Surrogate-model predictions

ML-estimated r2SCAN+rVV10 gives Ti₅Si₃(101̄0) on top of Ti₂GaN(0001) an ideal work of separation (W_sep) of 4.67 J m⁻².
ML-estimated r2SCAN+rVV10 gives Fd-3m LaRu2(111) on Cmcm ScGe(010) an ideal work of separation (W_sep) of 2.04 J m⁻².
ML-estimated r2SCAN+rVV10 predicts that Ag(111) on top of BiNbO₄(010) (remark: this method failed a lab check: work of separation) has an ideal work of separation (W_sep) of 0.5 J m⁻².
ML-estimated r2SCAN+rVV10 predicts that Fm-3m TaC(100) on P42/mnm TiO2(100) (remark: this method failed a lab check: work of separation) has an ideal work of separation (W_sep) of 0.91 J m⁻².
ML-estimated r2SCAN+rVV10 gives CuAu₃(110) on top of ZrRh₃(100) an ideal work of separation (W_sep) of 3.52 J m⁻².
ML-estimated r2SCAN+rVV10 predicts that ScTaO₄(110) on top of Ca₂AsI(101̄4) has an ideal work of separation (W_sep) of 0.88 J m⁻².
ML-estimated r2SCAN+rVV10 gives Cu₂SiS₃(010) on top of PbSe(100) an ideal work of separation (W_sep) of 0.48 J m⁻².
ML-estimated r2SCAN+rVV10 predicts that Pd₃Sn(110) on top of ScGe₂(010) has an ideal work of separation (W_sep) of 3.67 J m⁻².
ML-estimated r2SCAN+rVV10 predicts that TaN(112̄0) [P6̄2m] on top of tetragonal GeO₂(100) (remark: this method failed a lab check: work of separation) has an ideal work of separation (W_sep) of 1.82 J m⁻².
ML-estimated r2SCAN+rVV10 gives YIr₂(111) on top of Pr₂O₂S(0001) (remark: this method failed a lab check: work of separation) an ideal work of separation (W_sep) of 1.62 J m⁻².
ML-estimated r2SCAN+rVV10 predicts that TaRu(101) on top of Ag(100) has an ideal work of separation (W_sep) of 2.85 J m⁻².
ML-estimated r2SCAN+rVV10 gives R-3c LaCuO3(01-12) on I4/mcm W2B(001) an ideal work of separation (W_sep) of 6.47 J m⁻².